Estimates from a network trained on simulations for real and hypothetical materials

[ML-DFT (r2SCAN)] amorphous Co70Hf13B13Si4 (remark: a learned potential made the glass): formation energy = -0.10 eV/atom
[ML-r²SCAN+rVV10] amorphous Ta49B45Mo6 oxide (remark: a learned potential made the glass): formation energy = -2.77 eV/atom
[ML-DFT (r2SCAN)] non-crystalline Ca–Mg–La (81 at.% Ca, 17 at.% Mg and 2 at.% La) (remark: a learned potential made the glass): formation energy = 0.05 eV/atom
[ML-r²SCAN+rVV10] SrZrAlOx glass (Sr:Zr:Al = 41:39:20) (remark: a learned potential made the glass): formation energy = -3.43 eV/atom
[ML-r²SCAN+rVV10] Ge–Si–Te glass (39 at.% Ge, 35 at.% Si and 26 at.% Te) (remark: a learned potential made the glass): formation energy = 0.14 eV/atom
[ML-r²SCAN+rVV10] Si-Zn-Ca-O-N glass (cation ratio Si:Zn:Ca = 71:18:11, N/(N+O) = 0.55) (remark: a learned potential made the glass): formation energy = -1.80 eV/atom
[ML-r²SCAN+rVV10] amorphous Si74Zr10Ti10B6 oxide (remark: a learned potential made the glass): formation energy = -3.03 eV/atom
[ML-r²SCAN+rVV10] B:H glass (6 at.% H, 2.375 g/cc) (remark: a learned potential made the glass): formation energy = 0.23 eV/atom
[ML-r²SCAN+rVV10] amorphous W67Zr33 oxynitride with 28% N (remark: a learned potential made the glass): formation energy = -2.20 eV/atom
[ML-DFT (r2SCAN)] non-crystalline Ni–Co–B (69 at.% Ni, 11 at.% Co and 20 at.% B) (remark: a learned potential made the glass): formation energy = -0.03 eV/atom
[ML-r²SCAN+rVV10] ZrTaHfAlOx glass (Zr:Ta:Hf:Al = 47:21:18:14) (remark: a learned potential made the glass): formation energy = -3.47 eV/atom
[ML-r²SCAN+rVV10] SrP glass (atomic ratio Sr:P = 50:50, 2.413 g/cc) (remark: a learned potential made the glass): formation energy = -1.03 eV/atom
[ML-r²SCAN+rVV10] TaTiGeOx glass (Ta:Ti:Ge = 62:24:14) (remark: a learned potential made the glass): formation energy = -2.91 eV/atom
[ML-r²SCAN+rVV10] TaAlWOx glass (Ta:Al:W = 59:35:6) (remark: a learned potential made the glass): formation energy = -3.01 eV/atom
[ML-r²SCAN+rVV10] titanium germanium silicon oxide glass (Ge/(Ti+Ge+Si) = 0.25, Si/(Ti+Ge+Si) = 0.09) (remark: a learned potential made the glass): formation energy = -2.85 eV/atom
[ML-r²SCAN+rVV10] ZrBiOx glass (Zr:Bi = 66:34) (remark: a learned potential made the glass): formation energy = -2.95 eV/atom
[ML-r²SCAN+rVV10] SiCN glass (atomic ratio Si:C:N = 21:76:3, 2.865 g/cc) (remark: a learned potential made the glass): formation energy = 0.47 eV/atom
[ML-r²SCAN+rVV10] TaGeZrOx glass (Ta:Ge:Zr = 62:25:13) (remark: a learned potential made the glass): formation energy = -2.80 eV/atom
[ML-r²SCAN+rVV10] Nb–Ge–Te glass (9 at.% Nb, 63 at.% Ge and 28 at.% Te) (remark: a learned potential made the glass): formation energy = 0.06 eV/atom
[ML-r²SCAN+rVV10] SiBAlOx glass (Si:B:Al = 43:33:24) (remark: a learned potential made the glass): formation energy = -2.86 eV/atom
[ML-r²SCAN+rVV10] hafnium aluminum lanthanum oxide glass (Al/(Hf+Al+La) = 0.12, La/(Hf+Al+La) = 0.1) (remark: a learned potential made the glass): formation energy = -3.69 eV/atom
[ML-DFT (r2SCAN)] Ta–Si–B glass (12 at.% Ta, 8 at.% Si and 80 at.% B) (remark: a learned potential made the glass): formation energy = -0.02 eV/atom
[ML-r²SCAN+rVV10] Zn-Ga-In-O glass (cation ratio Zn:Ga:In = 65:25:10) (remark: a learned potential made the glass): formation energy = -1.69 eV/atom
[ML-r²SCAN+rVV10] Al-W-O-N glass (cation ratio Al:W = 52:48, N/(N+O) = 0.22) (remark: a learned potential made the glass): formation energy = -2.28 eV/atom
[ML-r²SCAN+rVV10] amorphous Mg48Al26Si26 oxide (remark: a learned potential made the glass): formation energy = -3.05 eV/atom
[ML-r²SCAN+rVV10] amorphous Zr35Y32Ba22Si11 oxide (remark: a learned potential made the glass): formation energy = -3.58 eV/atom
[ML-DFT (r2SCAN)] non-crystalline Ni–Zr–Mg (74 at.% Ni, 17 at.% Zr and 9 at.% Mg) (remark: a learned potential made the glass): formation energy = -0.19 eV/atom
[ML-r²SCAN+rVV10] TiAlHfNbOx glass (Ti:Al:Hf:Nb = 39:26:26:9) (remark: a learned potential made the glass): formation energy = -3.35 eV/atom
[ML-r²SCAN+rVV10] Ge–Te–Se–S glass (53 at.% Ge, 22 at.% Te, 15 at.% Se and 10 at.% S) (remark: a learned potential made the glass): formation energy = -0.01 eV/atom
[ML-DFT (r2SCAN)] amorphous Ti38Fe48P14 (remark: a learned potential made the glass): formation energy = -0.29 eV/atom
[ML-r²SCAN+rVV10] amorphous Ga39Sb14Se47 (remark: a learned potential made the glass): formation energy = -0.44 eV/atom
[ML-r²SCAN+rVV10] BSiMgOx glass (B:Si:Mg = 65:18:17) (remark: a learned potential made the glass): formation energy = -2.67 eV/atom